Na4Al3CoH16 [I4/m]
functional: ML-DFT-r2SCAN
static permittivity: 8.9

Ca3Ta6Si4O26 [P-62m]
functional: ML-DFT-HSE06
energy of formation: -3.05 eV/atom

KNaO [Cmc21]
functional: ML-DFT-r2SCAN
electronic permittivity: 2.92

MoCo3(10-11) surface [P63/mmc]
functional: ML-DFT-r2SCAN
surface energy: 2.91 J/m2

Ce4Ni2AsRu [P21/c]
functional: ML-DFT-r2SCAN
energy of formation: -0.61 eV/atom

polar orthorhombic zirconia, Si atom occupying a Zr lattice site, in the growth limit that most favours this defect
functional: ML-r2SCAN with HSE06 band edges
remark: further charges may be stable
formation energy with Fermi level in mid gap: 2.87 eV

Y10Al5Zn6Ga9Co10 [C2]
functional: ML-DFT-r2SCAN
predicted band gap: 0.00 eV

AgBS2 [R3c]
functional: ML-r2SCAN and r2SCAN+rVV10
static permittivity: 6.51

amorphous Zr39Si24Al24B13 oxide
functional: ML-r2SCAN+rVV10
remark: a learned potential made the glass
density: 3.76 g/cm³

La3GeS2 [P-3m1]
functional: ML-r2SCAN+rVV10
shear modulus: 41.7 GPa

Ra2MoF8 [C2/m]
functional: ML-r2SCAN+rVV10
energy of formation: -3.53 eV/atom

V7CoC8 [Fm-3m], migration of the C vacancy, path: the easiest
functional: ML-r2SCAN on a learned potential's paths
migration barrier: 2.60 eV

non-crystalline La–Hf–Ta–O (18.7 at.% La, 14.8 at.% Hf, 2.5 at.% Ta and 64 at.% O)
functional: ML-r2SCAN+rVV10
remark: a learned potential made the glass
Young's modulus: 101 GPa

C42H22O2I6S8 [P-1], (01-1) surface
functional: ML-r2SCAN+rVV10
ionization energy: 4.91 eV

face-centered cubic aluminum, dilute Mo impurity
functional: ML-DFT-r2SCAN
heat of solution from its element: -0.88 eV

TaReAs [Pnma]
functional: ML-DFT-r2SCAN
predicted band gap: 0.00 eV

MgHgSe2 [R3m], Hg and Mg on each other's sites, charge: 0
functional: ML-r2SCAN+rVV10
energy to exchange two nearby atoms: -0.05 eV

non-crystalline Ge–Sr–Al–Ti–O–N (24.3 at.% Ge, 7.6 at.% Sr, 4.2 at.% Al, 1.9 at.% Ti, 53.3 at.% O and 8.7 at.% N)
functional: an ML model of a learned potential
density: 3.86 g/cm³

orthorhombic CuSe2 (010) contact on monoclinic CuNbO3 (110)
functional: ML-r2SCAN+rVV10 with HSE06 band edges
remark: this method failed a lab check
electron barrier: 0.85 eV

Zr(0001) on Nb2C(01−12) (anti-CdI2 structure)
functional: ML-r2SCAN+rVV10
remark: this method failed a lab check
work of separation: 3.91 J/m²

Mo2PdAu3 [Pmm2]
functional: ML-DFT-r2SCAN
bulk modulus: 205 GPa

F13H15Cl2NO [P21]
functional: ML-DFT-HSE06
predicted band gap: 3.65 eV

SrLaZnSbO6 [P-1], F atom occupying an O lattice site
functional: ML-r2SCAN with HSE06 band edges
remark: further charges may be stable
transition level above valence band (+1/0): 4.00 eV

BaInSn4Te5HPb2 [Pmma]
functional: ML-DFT-r2SCAN
static permittivity: 95